Estimates, from a fitted model

Columns: ML-estimated room-temperature thermal conductivity [W m⁻¹ K⁻¹]; ML-estimated Debye θ [K]; ML-estimated tensile modulus [GPa]
Cd$_{0.37}$Zn$_{0.63}$Te = 2.54 190 52
In$_{2}$CdSiSe$_{6}$ = 0.86 200 43
Co$_{4}$PdP$_{2}$ (#136) = 9.0 400 200
SrNaF$_{3}$ = 2.86 390 73
Rb1.69K0.31NiO2 = 1.61 210 31
Zn$_{3}$Zr$_{3}$Sb$_{4}$ = 10.2 300 130
VMnS$_{2}$ = 4.54 370 110
GaTe$_{2}$Bi = 1.05 170 48
CrSb$_{1.9}$As$_{0.1}$ = 3.27 290 120
NaSbO$_{2}$ = 2.82 290 51
Hf$_{0.2}$Zr$_{0.8}$N$_{0.91}$ = 58 520 390
MoCuGdO (#129) = 10.6 300 140
Sn$_{0.15}$Ge$_{0.85}$ = 5.2 320 100
Ni4Sb4Se3 = 24.0 280 120
SmCu0.25Ag0.75Sb2 = 16.4 230 80
Sc2Al1.7Si0.3 (Immm) = 7.1 450 130
LiYS$_{2}$ = 3.29 350 77
NbAg$_{3}$Se$_{4}$ = 0.99 160 29
Nb2P7Ir12 = 6.6 280 250
SrAl2S4 = 2.29 340 62
LaRb$_{2}$Cl$_{5}$ = 0.86 190 25
Zr0.48Ti0.52CoSb = 11.9 400 190
Fe$_{3}$S$_{3}$Tl = 1.40 220 49
ZnIn$_{2}$O$_{4}$ = 12.4 430 170